Approximate values from a learned model

Within ML-r2SCAN+rVV10, glassy Zn–Mo–N (77 at.% Zn, 13 at.% Mo and 10 at.% N, density 2.330 g/cm³) (remark: a learned potential made the glass) is found to have an elastic modulus of 109 GPa.